# ML estimates for known or invented materials

AlZn2La8 [Immm]
functional: ML-r²SCAN
ħω_p: 2.5 eV

In3La5Ca [Pmmm]
functional: ML-r²SCAN
ħω_p: 1.9 eV

AuMgPt3 [P21/m]
functional: ML-r²SCAN
ħω_p: 3.7 eV

Mg3PtNi2Zr3 [P-62m]
functional: ML-r²SCAN
ħω_p: 3.3 eV

Sc7Ge3N2 [I4/mmm]
functional: ML-r²SCAN
ħω_p: 2.5 eV

F4Ga5La4 [P4/mmm]
functional: ML-r²SCAN
ħω_p: 2.7 eV

Zr3Ni12Ge2As6 [Ibam]
functional: ML-r²SCAN
plasma energy ħω_p (r2SCAN): 2.3 eV

CuPd5Fe2 [I4/mmm]
functional: ML-r²SCAN
ħω_p: 5.0 eV